A fitted model's guesses for possibly hypothetical materials:

Tl4PuS4 [C2/m] by ML-r2SCAN+rVV10 => average electron effective mass 7.5 m_e
Al8Ni4Bi3P [P2] by ML-r²SCAN => electron-phonon resistivity at 300 K 27.4 uOhm cm